Estimates for ideal, clean interfaces

Pt(001) on Ta3N5(011) (pseudobrookite structure) by ML-r2SCAN+rVV10 (remark: this method failed its lab check) → ideal work of separation 2.33 J m⁻²
cubic HfRu(111) on an orthorhombic BaSi₂O₅(100) substrate by ML-r2SCAN+rVV10 (remark: this method failed a lab check: work of separation) → ideal work of separation 1.12 J m⁻²
cubic LaS(100) on a tetragonal AgGaS₂(101) substrate by ML-r2SCAN+rVV10 (remark: this method failed a lab check: work of separation) → ideal work of separation 1.52 J m⁻²
cubic LuRh₂(110) on a face-centered cubic Ag(111) substrate by ML-r2SCAN+rVV10 → ideal work of separation 2.67 J m⁻²
Immm K2PtS2(001) on P42/nmc ZrO2(100) by ML-r2SCAN+rVV10 → ideal work of separation 0.54 J m⁻²
α-W(110) on a rhombohedral YI₃(0001) substrate by ML-r2SCAN+rVV10 (remark: this method failed a lab check: work of separation) → ideal work of separation 0.32 J m⁻²
rhombohedral TlBiTe₂(0001) on a monoclinic PbTi₃O₇(101) substrate by ML-r2SCAN+rVV10 → ideal work of separation 0.36 J m⁻²
P-31m Ta2N(10-10) on P63mc ZnO(10-10) by ML-r2SCAN+rVV10 (remark: this method failed a lab check: work of separation) → ideal work of separation 2.73 J m⁻²
cubic TaC(100) on a face-centered cubic Ni(100) substrate by ML-r2SCAN+rVV10 → ideal work of separation 3.13 J m⁻²
orthorhombic RuB₂(110) on a hexagonal PtSn(10-11) substrate by ML-r2SCAN+rVV10 → ideal work of separation 2.67 J m⁻²
hexagonal Pm(0001) on a scheelite-type CaZnF₄(101) substrate by ML-r2SCAN+rVV10 (remark: this method failed a lab check: work of separation) → ideal work of separation 1.87 J m⁻²
cubic Ta₃Al₂C(110) on an orthorhombic Pb₃O₄(100) substrate by ML-r2SCAN+rVV10 (remark: this method failed a lab check: work of separation) → ideal work of separation 3.8 J m⁻²
cubic Mo₃Ga(100) on a hexagonal Ti(0001) substrate by ML-r2SCAN+rVV10 → ideal work of separation 5.01 J m⁻²
hexagonal ScAl₃C₃(0001) on a rhombohedral KDyS₂(0001) substrate by ML-r2SCAN+rVV10 → ideal work of separation 0.94 J m⁻²
Ir(001) on PdSi(111) by ML-r2SCAN+rVV10 (remark: this method has passed no lab check, and failed one on pairs that react) → ideal work of separation 4.66 J m⁻²
Pd(111) on PtSi(111) by ML-r2SCAN+rVV10 (remark: this method has passed no lab check, and failed one on pairs that react) → ideal work of separation 3.51 J m⁻²